Machine-learning estimates, not calculations

When the Mn-S pair (Mn$_{\mathrm{Ga}}$–S$_{\mathrm{N}}$) in gallium nitride is calculated with surrogate HSE06, the complex binding energy (> 0 is attractive) for neutral pair from neutral constituents is 2.45 eV.
We ran estimated HSE06 on the C-La pair (C$_{\mathrm{As}}$–La$_{\mathrm{B}}$) in c-boron arsenide and found that its complex binding energy (> 0 is attractive) for neutral pair from neutral constituents is 1.19 eV.
We ran ML-HSE06 on Ga on Hf's site next to interstitial F in HfSiO4 (space group I41/amd) and found that its complex binding energy (> 0 is attractive) for (Ga$_{\mathrm{Hf}}$–F$_{\mathrm{i}}$)[0] from Ga$_{\mathrm{Hf}}$[−1] + F$_{\mathrm{i}}$[+1] is 1.49 eV.
We ran surrogate HSE06 on the Al-vacancy pair (Al$_{\mathrm{Ga}}$–V$_{\mathrm{Ga}}$) in gallium arsenide and found that its complex binding energy (> 0 is attractive) for neutral pair from neutral constituents is 0.03 eV.
When the Co-Ni pair (Co$_{\mathrm{i}}$–Ni$_{\mathrm{i}}$) in diamond (carbon) is calculated with estimated HSE06, the complex binding energy (> 0 is attractive) for (Co$_{\mathrm{i}}$–Ni$_{\mathrm{i}}$)[0] from Co$_{\mathrm{i}}$[0] + Ni$_{\mathrm{i}}$[0] is 1.67 eV.
We ran surrogate HSE06 on the Ga-H pair (Ga$_{\mathrm{Ce}}$–H$_{\mathrm{i}}$) in ceria (CeO$_2$) and found that its complex binding energy (> 0 is attractive) for (Ga$_{\mathrm{Ce}}$–H$_{\mathrm{i}}$)[+1] from Ga$_{\mathrm{Ce}}$[0] + H$_{\mathrm{i}}$[+1] is 0.7 eV.
We ran ML-predicted HSE06 on the F-vacancy pair (F$_{\mathrm{S}}$–V$_{\mathrm{W}}$) in 2H-tungsten disulfide and found that its complex binding energy (> 0 is attractive) for (F$_{\mathrm{S}}$–V$_{\mathrm{W}}$)[−1] from F$_{\mathrm{S}}$[0] + V$_{\mathrm{W}}$[−1] is 2.43 eV.
When interstitial F next to interstitial Li in α-quartz SiO2 (space group P3221) is calculated with ML-estimated HSE06, the complex binding energy (> 0 is attractive) for Fermi energy at the conduction band edge is -0.19 eV.